# Learned estimates of DFT results for known or invented materials

Q: What does ML-r2SCAN give for MnIn12(310) [Im-3]?
A: The work function is 4.00 eV.

Task: estimate the ML-RPBE result for SrY2O4(311) [Fd-3m].
Answer: adsorption energy of OH by RPBE -0.52 eV

Task: estimate the ML-r2SCAN result for SrCu3Zr4O12 [Im-3] (remark: without LO-TO splitting).
Answer: highest zone-center phonon frequency 720 cm⁻¹

Q: What does ML-r2SCAN give for amorphous As39Sr34La27 oxide (remark: a learned potential made the glass)?
A: The predicted gap with tail states is 3.75 eV.

Q: What does ML-r²SCAN+rVV10 give for NbFeSb (100) grown on Ba3V2O8 (01-12) (remark: this method failed a lab check)?
A: The work of separation is 1.10 J/m².

Q: What does ML-r2SCAN give for BaAgAu2Zn2(10-11) [P-3m1]?
A: The surface energy is 0.78 J/m².

Task: estimate the ML-r2SCAN result for a PdCu3 contact to InAlP2 (001).
Answer: interface energy 0.56 J/m²

Task: estimate the ML-r2SCAN result for ScTiSe3 [C2/m].
Answer: bulk modulus 61 GPa

Q: What does ML-r²SCAN+rVV10 give for the (102) surface of ZnGa3As4 [I-42m]?
A: The surface energy is 0.77 J/m².

Task: estimate the ML-r2SCAN result for PtTl/amorphous SiO2 (remark: a learned potential made the glass).
Answer: unrelaxed work of separation 0.07 J/m²

Q: What does ML-r²SCAN with hybrid band edges give for GaN covered by amorphous Si0.6Tb0.4O1.8 (remark: a learned potential made the glass; this method failed a lab check; 4f levels left out)?
A: The electron barrier is 3.05 eV.

Q: What does ML-r²SCAN and r²SCAN+rVV10 give for Cd2GeSnAs4 [I-4]?
A: The electronic permittivity is 14.8.

Task: estimate the ML-r²SCAN+rVV10 with HSE06 band edges result for Ba (110) in contact with SnO2 (110).
Answer: electron barrier -0.73 eV

Task: estimate the ML-r2SCAN result for the (112) surface of SmFe2SiC [Cmcm].
Answer: adsorption energy of CO by r2SCAN -2.47 eV

Q: What does ML-r²SCAN+rVV10 with HSE06 band edges give for Be (0001) in contact with polar orthorhombic hafnia-structured ZrO2 (100)?
A: The electron barrier is 1.31 eV.

Q: What does ML-r²SCAN+rVV10 give for Ga (010) in contact with Mg-terminated KMgF3 (001) (remark: this method failed a lab check)?
A: The work of separation is 0.29 J/m².

Q: What does ML-r2SCAN give for MnTiO3(10-14) [R-3]?
A: The surface energy is 0.96 J/m².

Q: What does ML-r²SCAN+rVV10 with HSE06 band edges give for a Sr3As4 (010)/MgSiAs2 (100) junction?
A: The valence offset (film less substrate) is 0.18 eV.

Q: What does ML-r²SCAN+rVV10 give for a-Zn0.71In0.15Hf0.14O1.215 (remark: a learned potential made the glass)?
A: The formation energy is -1.98 eV/atom.

Q: What does ML-r2SCAN give for a neutral S vacancy in NaScS2 [R-3m] (S-rich)?
A: The formation energy is 4.73 eV.

Q: What does ML-r2SCAN give for Au3Sb/amorphous Al2O3, with 2 interfacial O atoms per nm² (remark: a learned potential made the glass; this method failed a lab check)?
A: The effective work function is 5.26 eV.

Task: estimate the ML-r2SCAN result for Mg7Sc7MnSn [I4mm].
Answer: predicted band gap 0.00 eV

Task: estimate the ML-r2SCAN result for Pt3Si/amorphous SiO2 (remark: a learned potential made the glass).
Answer: unrelaxed work of separation 0.35 J/m²

Task: estimate the ML-r²SCAN+U result for Mn3CrO8 [R-3m].
Answer: bulk modulus 82 GPa

Task: estimate the ML-r2SCAN result for the (112) surface of TbZr3Al2Zn6Ge5 [P4/mmm].
Answer: surface energy 1.06 J/m²

Task: estimate the ML-r²SCAN+D3 result for a-Ge24Se8Te68 (remark: a learned potential made the glass).
Answer: predicted gap without tail states 0.98 eV

Task: estimate the ML-r²SCAN with HSE06 band edges result for Li on Sr's site in SrGeO3 [P-1] (remark: further charges may be stable).
Answer: transition level above valence band (0/-1) 1.62 eV

Task: estimate the ML-r²SCAN with HSE06's shift result for a-Ga18Sb20Se62 (remark: a learned potential made the glass; this method failed a lab check).
Answer: predicted Tauc gap 1.36 eV

Task: estimate the ML-r²SCAN with HSE06 band edges result for the Li_Sr defect in NASICON-type SrZr4(PO4)6 (remark: further charges may be stable).
Answer: transition level above valence band (0/-1) 1.45 eV

Task: estimate the ML-r2SCAN result for LiB3As(013) [Pmma].
Answer: surface energy 1.11 J/m²

Q: What does ML-r²SCAN+rVV10 give for amorphous Sn68Nb32 oxide (remark: a learned potential made the glass)?
A: The formation energy is -2.11 eV/atom.

Task: estimate the ML-r²SCAN+rVV10 with HSE06 band edges result for the Pd (111)/1L GaSe junction (remark: this method failed a lab check).
Answer: electron barrier 1.23 eV